Learned estimates of DFT results for materials that may not exist.

We ran ML-r2SCAN+rVV10 on Al4Zn3CdS12 in P1 and found that its formation enthalpy is -0.94 eV per atom. When Ga$_{4}$Pd$_{5}$Al in Cmmm is calculated with ML-DFT (r2SCAN), the formation enthalpy is -0.63 eV per atom. When Mg$_{5}$ZrAu$_{6}$ in Immm is calculated with ML-DFT (r2SCAN), the formation enthalpy is -0.60 eV per atom. We ran ML-DFT (r2SCAN) on FrBaAu$_{3}$ in Cmcm and found that its formation enthalpy is -0.61 eV per atom. When Fe$_{5}$Cu$_{10}$Sb$_{2}$ in I4/mcm is calculated with ML-DFT (r2SCAN), the formation enthalpy is 0.09 eV per atom. When YCoSi$_{2}$ in R$\bar{3}$m is calculated with ML-DFT (r2SCAN), the formation enthalpy is -0.71 eV per atom. When Na$_{2}$Mg$_{15}$Al$_{2}$ in R$\bar{3}$m is calculated with ML-r2SCAN+rVV10, the formation enthalpy is 0.04 eV per atom. We ran ML-r2SCAN+rVV10 on Y3P2Se in C2/m and found that its formation enthalpy is -2.04 eV per atom. We ran ML-DFT (r2SCAN) on C$_{6}$H$_{2}$NF$_{5}$ in Cc and found that its formation enthalpy is -0.74 eV per atom. We ran ML-r2SCAN+rVV10 on Rb$_{21}$Ba$_{3}$Ag$_{4}$F$_{20}$ in C2/m and found that its formation enthalpy is -2.43 eV per atom. When CaMnHf$_{2}$Se$_{6}$ in I4$_{1}$/amd is calculated with ML-DFT (r2SCAN), the formation enthalpy is -1.52 eV per atom. We ran ML-r2SCAN+rVV10 on Ge2CO2 in Cm and found that its formation enthalpy is -0.94 eV per atom. We ran ML-DFT (r2SCAN) on Ti$_{3}$Mn$_{2}$PdS$_{8}$ in C2/m and found that its formation enthalpy is -1.26 eV per atom. We ran ML-r2SCAN+rVV10 on InBi$_{4}$Sb$_{4}$S in C2 and found that its formation enthalpy is -0.04 eV per atom. When LaBi3Se2O4 in C2/c is calculated with ML-DFT (r2SCAN), the formation enthalpy is -1.65 eV per atom. When Ca$_{2}$GaSnN$_{3}$ in P2$_{1}$/c is calculated with ML-hybrid DFT (HSE06), the formation enthalpy is -0.59 eV per atom.